| Formula | Space group | Method | mh [m0] |
|---|---|---|---|
| CaS2Sr | P63/mmc, #194 | ML-r²SCAN+rVV10 | 0.85 |